Estimated by a model fitted to DFT

quartz (SiO2) [P3_221], (N_{i}–S_{O}) defect complex by surrogate HSE06 => association energy (positive = bound) for neutral defects 0.66 eV
wurtzite AlN, (C_{i}–Zn_{Al}) defect complex by surrogate HSE06 => association energy (positive = bound) for neutral defects 2.65 eV